Machine-learning estimates, not calculations

The Be_Hf-Se_O complex in monoclinic HfO2 was studied in surrogate HSE06, where its binding energy for Be_Hf(0) + Se_O(+2) → Be_Hf–Se_O(+2) equals 5.09 eV.